Calculated results with some random noise added

## α-Al2O3, Zn_Al substitution beside Ge replacing an Al atom
approximate HSE06 results
fixed-charge binding energy for Ge_Al(+1) + Zn_Al(0) → Ge_Al–Zn_Al(+1): 0.16 eV